Formula & Symmetry & Method & Static dielectric constant κ \\
\hline
VNb4CaO12 & P1, #1 & ML-r2SCAN+U, with HSE06's ε∞ & 26.7 \\
CaGe2F6 & P-1 & ML-r2SCAN and r2SCAN+rVV10 & 7.9 \\
CaCdFeAs2O10 & P-1, #2 & ML-r2SCAN+U and HSE06 & 12.3 \\
SnAlAsO4 & P21/c, #14 & ML-r2SCAN & 11.8 \\
Zr6La8Li2O25 & P4/mbm, #127 & ML-r2SCAN & 30.9 \\
BaGa2F8 & C2 & ML-r2SCAN & 8.3 \\
GaInMnO4 & C2/c, #15 & ML-r2SCAN+U and HSE06 & 10.2 \\
PdCs2H4 & Pban, #50 & ML-r2SCAN & 6.39 \\
silver tantalate (AgTaO3) & Cc, #9 & ML-r2SCAN & 81 \\
YGaTe3 & Cmcm, #63 & ML-r2SCAN and r2SCAN+rVV10 & 15.1 \\
HgW2Se4 & P-3m1 & ML-r2SCAN & 14.1 \\
gadolinium orthogallate (GdGaO3) & R3c, #161 & ML-r2SCAN & 22.5 \\
Np3RhRb2O12 & P-1, #2 & ML-r2SCAN & 14.9 \\
RhH2As3O10·2H2O & P2/c, #13 & ML-r2SCAN+U+rVV10 and HSE06 & 5.80 \\
CaAl2ZrO6 & R3 & ML-r2SCAN & 15.4 \\
Ga5AlTe3As4 & P2221, #17 & ML-r2SCAN & 12.9 \\
Pb2ZnF6 & P21/c, #14 & ML-r2SCAN & 13.7 \\
CoSrAs2O7 & P21/c, #14 & ML-r2SCAN+U and HSE06 & 7.8 \\
CrYSe3 & Pnma, #62 & ML-HSE06 & 19.9 \\
Ni3CoK12S8 & Pmm2, #25 & ML-r2SCAN & 8.5 \\
NbSr2N3 & C2/c, #15 & ML-r2SCAN & 15.4 \\
NiCo2Sn2O8 & P-1, #2 & ML-r2SCAN+U and HSE06 & 11.8 \\
NaSbO3 & R-3 & ML-r2SCAN & 7.3 \\
Np3Sr3TeO12 & Pm-3m, #221 & ML-PBE0 & 25.5 \\
CaNbBi12SbO24 & P-1 & ML-r2SCAN & 54.1 \\
Al2Ag2Se3S & C2, #5 & ML-r2SCAN and r2SCAN+rVV10 & 8.2 \\
ReRb2F6 & I41/acd, #142 & ML-r2SCAN and HSE06 & 5.38 \\
VNiAgO4 & R-3, #148 & ML-r2SCAN and r2SCAN+rVV10 & 10.4 \\
C11H13BrO3 & P1, #1 & ML-r2SCAN+U and HSE06 & 3.68 \\
B4O4TeS2 & Amm2, #38 & ML-r2SCAN & 5.98 \\
TlRbTeSe4 & Cm, #8 & ML-r2SCAN & 24.6 \\
RaAl4O7 & Pnma & ML-r2SCAN & 11.6 \\